Estimates, from a fitted model

ML-estimated direct band gap [electronvolts]:
F-43m Al0.77Ga0.23As 2.21
Bi2B3H18N3O9 4.68
SiSeS 3.48
nickel rhodite (NiRh2O4) 1.58
Ba2NbN3 2.61
HgIn4Sb4Te 0.30
ReHg3O2Cl6 (No. 14) 2.57
Mo0.94La0.06S2 1.52
Tl2MgSnTe4 0.92
MgSiAsP (No. 9) 1.93
Cu3Te4P 0.84
Mn2TiO6 1.88
ZnSi2 1.36
TbSeI 2.97
Hf3N2O3 3.99
Sc0.15Al0.85N 5.40
Si0.046Ge0.945Sn0.0057Mg0.0033 0.92
Zn0.86Cd0.14S 3.48
K5HgBi2Cl13 4.06
BiTe2H12C6Br3 2.53
Co0.25Pd0.75O 1.01
Ca0.92Ba0.08F2 11.90
ZrSnNF3 3.69
Co(SnP)3 0.65
Ge0.98Ga0.02 0.79
SrSbCuSe3 1.62
Rb2Co3Se4 (No. 72) 1.25
RbLi2BSe3 3.28
indium telluride chloride (InTeCl) 2.70
SnIn6Te10 1.15
Ge0.98Zn0.02 0.82
ZnTeO4 3.25